Compound & Symmetry & System & Method & Result \\
\hline
HgGeS2 & Pm-3m & - & ML-r2SCAN+rVV10 and r2SCAN & average LO phonon energy 23.7 meV \\
AgNi$_{2}$InS$_{4}$ & Cmmm & neutral V$_{Ag}$ center & ML-r2SCAN+rVV10 & M$_{tot}$(with vacancy) − M$_{tot}$(pristine) 0.005 μB \\